Na2Ti4O9 (C2/m) | ML-hybrid DFT (HSE06) | estimated bandgap energy 4.78 eV
Y3Si2O6Cl5 (C2/m) | ML-DFT (r2SCAN) | formation energy per atom -3.11 eV/atom
C3H10N9NaO5 (Pc), Zr on Na's site, in the growth that favours it most | ML-r²SCAN with HSE06 band edges (remark: further charges may be stable) | defect formation energy with E_F halfway between the VBM and CBM 4.07 eV
Te-As-Si glass (44 at.% As and 9 at.% Si, balance Te) | ML-r²SCAN+D3 (remark: a learned potential made the glass) | estimated E_g excluding tail states 1.12 eV
ordered MgSe0.75S0.25 (Pmn2_1), N_S | ML-hybrid DFT (HSE06) (remark: further charges may be stable) | acceptor ionization energy (0/−1) 0.87 eV
BaFeCr4O8 (Cm) | ML-r²SCAN+U and HSE06 | optical dielectric constant 4.78
Sr3SnOSe4 (Pca2_1), 300 K | ML-DFT (r2SCAN) | κ_L (isotopically pure) 0.78 W/m·K
BaAg2SnS4 (I222), V_Ag^{×}, Ag-rich regime | ML-DFT (r2SCAN) | formation energy E_f 0.23 eV
amorphous Sn55Ni19In16Zn10 oxide | ML-r²SCAN+rVV10 (remark: a learned potential made the glass) | density (d) 6.49 g/cm3
Ca (P6_3/mmc), dilute Sr impurity | ML-DFT (r2SCAN) | heat of solution ΔH_sol from the pure element 0.40 eV
Sc(0001) on MgO(110) (rock salt structure) | ML-r²SCAN+rVV10 with HSE06 band edges | n-type Schottky barrier height 2.01 eV
cubic ScB12 (331) | ML-r²SCAN+rVV10 | γ_surf 3.04 J/m²